Estimates, from a fitted model

For each compound: ML-estimated average atomic volume [Å³]; ML-estimated coefficient of thermal conductivity [W/(m K)]; ML-estimated melting point T_m [K]
Rb2LiMoF6: 14.85 1.66 1065
K2Tm3CuSe6: 25.9 1.35 1458
BaH2VSO3F: 13.75 1.42 912
CaHCSO5: 12.06 1.64 844
RbSiBiSe4: 30.0 0.50 941
LaSrIReO6 (Pnma): 17.91 1.43 1475
FSi0.97Cr0.03: 16.79 3.84 690
SrCe3Ta2Fe12N16: 11.51 6.3 1815